Estimates for ideal, clean interfaces

P4/nmm NdOCl(001)/P63/mmc LaSeF(10-14) was studied in ML-estimated r²SCAN+rVV10, where its work of separation equals 0.64 J/m2. Within ML-estimated r²SCAN+rVV10, Pm-3m LuPd(100)/Pm-3m SmRh(100) is found to have a work of separation of 4.46 J/m2. P-6m2 MoC(10-10)/I4/mmm Pa(101) was studied in ML-estimated r²SCAN+rVV10, where its work of separation equals 5.49 J/m2. P63/mcm Zr5Si3(0001) on P-3m1 PtTe2(0001) was studied in ML-estimated r²SCAN+rVV10, where its work of separation equals 2.09 J/m2. Within ML-estimated r²SCAN+rVV10, Pm-3m SrTiO3(100)/I-42m Cu2CdSnS4(001) is found to have a work of separation of 0.84 J/m2. P63/mmc Pm(0001)/R-3m Y2C(0001) was studied in ML-estimated r²SCAN+rVV10, where its work of separation equals 2 J/m2. Fm-3m BaF2(110) on Fd-3m La2Zr2O7(110) was studied in ML-estimated r²SCAN+rVV10, where its work of separation equals 0.66 J/m2. Within ML-estimated r²SCAN+rVV10, F-43m BeTe(110) on P4/nmm SrTiN2(001) is found to have a work of separation of 0.46 J/m2. Pm-3m FeCo(110)/Fdd2 Ba3P4(010) was studied in ML-estimated r²SCAN+rVV10 (remark: this method failed a lab check: work of separation), where its work of separation equals 1.54 J/m2. Pm-3m YMg(110)/I4/mcm CuAl2(101) was studied in ML-estimated r²SCAN+rVV10, where its work of separation equals 2.39 J/m2. P6/mmm ZrB2(0001) on P-62m Pd2Si(11-21) was studied in ML-estimated r²SCAN+rVV10, where its work of separation equals 4.13 J/m2. Within ML-estimated r²SCAN+rVV10, P63/mmc Ru(10-11)/I4/m Nb4N5(001) is found to have a work of separation of 3.11 J/m2. Within ML-estimated r²SCAN+rVV10, C2/m TaAs2(20-1)/P-6m2 LiPd(10-10) is found to have a work of separation of 2.66 J/m2. Within ML-estimated r²SCAN+rVV10, C2/m NbTe2(10-1)/Fm-3m ThN(100) is found to have a work of separation of 1.21 J/m2. Fm-3m Al(100)/Immm RbO(013) was studied in ML-estimated r²SCAN+rVV10 (remark: this method failed a lab check: work of separation), where its work of separation equals 0.33 J/m2. C2/c Cu6Sn5(100) on Fm-3m Pb(110) was studied in ML-estimated r²SCAN+rVV10, where its work of separation equals 1.31 J/m2.